{"compound": "Sr2H6BaN8O4", "space_group": "C2/c", "method": "ML-r2SCAN+rVV10", "elastic constant (C12) [GPa]": 34}
{"compound": "CaPdAl₄", "space_group": "Cmcm", "method": "ML-r2SCAN", "reflectance (dip in reflectance) [%]": 59.2}
{"compound": "Sr6HfNi3Sn2O15", "space_group": "R3m", "method": "ML-r2SCAN", "hole mass (in the ab plane) [m_e]": 5.3}
{"compound": "ScIr4Al3", "space_group": "P4/mmm", "method": "ML-r2SCAN", "interband ε2 (3 eV)": 13.0}
{"compound": "Zr3O7", "space_group": "C2/m", "method": "ML-r2SCAN+rVV10", "elastic constant (C12) [GPa]": 147}
{"compound": "Ba₂Ca₂Ti₉Co₇O₃₀", "space_group": "P4̄2₁c", "system": "evaluated at temperature T = 300 K", "method": "ML-r2SCAN+U", "median free path (heat carriers) [nm]": 25.4}
{"compound": "Mg₃Ga₁₆Fe₂Co", "space_group": "P1̄", "method": "ML-r2SCAN", "daylight through a 10 nm film [%]": 11.0}
{"compound": "Y₂U₃Pd₄", "space_group": "P2₁/c", "method": "ML-r2SCAN", "lowest plasma frequency [eV]": 1.30}
{"compound": "MgAl₂Ag₂Se₅", "space_group": "P4̄m2", "method": "ML-r2SCAN+rVV10", "vibrational free energy (600 K) [meV/atom]": -177}
{"compound": "BaAgP", "space_group": "P6₃/mmc", "system": "point defect Sr_{Ag}, at the defect's most favorable μ limit", "method": "ML-r2SCAN with HSE06 band edges", "remark": "further charges may be stable", "formation energy with Fermi level at valence band top (charge 0) [eV]": 1.89}
{"compound": "Mo₄AuGeC₂", "space_group": "P6̄m2", "method": "ML-r2SCAN", "volume [Å³ per atom]": 13.4}
{"compound": "In₀.₅Al₀.₄₃₇₅Ga₀.₀₆₂₅As/GaSb₀.₈₁₂₅As₀.₁₈₇₅ on a (110) GaSb substrate", "method": "ML-HSE06+SOC", "estimated first layer's gap [eV]": 0.65}